Predictions of a model fitted to DFT for possibly hypothetical materials (not first-principles results)

Compound	Symmetry	Theory	Remark	Result
a-Al2O3/crystalline W3TiC4 interface	-	ML-r2SCAN meta-GGA	a learned potential made the glass	work of adhesion W_ad for rigid separation 1.07 J/m²
CsRbCaTiO4	#82	ML-r2SCAN meta-GGA	-	heat of formation -2.73 eV per atom
Si (110) covered by ZrOs	-	ML-r2SCAN meta-GGA	-	interfacial energy γ 0.65 J/m²
C10H5ClF6O3S	P-1	ML-r²SCAN+rVV10	-	average electron effective mass 6.6 m_0